Estimates, from a fitted model

# ML-estimated bandgap [eV]
CoNaPS$_4$ (Pnma) | 2.22
HgPr$_2$Te$_3$S | 1.16
Se$_{0.75}$S$_{0.25}$F$_6$ | 6.34
Si8Hg2As4H20S9 | 3.32
GaAlSe$_3$ | 2.65
TbKI$_4$Cl$_4$ | 2.40
HgK$_4$As$_2$S$_8$ (P2/c) | 2.39
GeSr$_2$Te$_5$ | 0.74
Cu$_2$GeSe$_{2.11}$S$_{0.89}$ (Imm2) | 1.07
Pb$_2$(H$_4$TeO$_6$)(H$_6$TeO$_6$)·2H$_2$O | 3.87
SnCu$_2$Tm$_6$SrS$_{13}$ | 2.04
Ni$_{0.99}$Mn$_{0.01}$O (R$\bar{3}$m) | 3.73
NaInAs1.98P0.02O7 | 4.28
SbTeBr | 1.35
GaVSO7 | 2.94
Cu$_{0.06}$Li$_{0.94}$GaO$_2$ | 3.36
Cs4PbBr5.64Cl0.36 | 4.01
Ni$_6$Cs$_9$CCl$_{24}$ | 3.15
Co$_{0.88}$Ni$_{0.12}$TiO$_3$ | 2.24
MgAg2SnS4 | 2.17
Co$_{0.95}$Ni$_{0.05}$O | 2.97
HfSe$_{0.25}$S$_{1.75}$ | 1.63
MgBaS$_2$ | 3.83
Ag$_{12}$Ca$_3$P$_3$Se$_{10}$Cl$_5$ | 2.19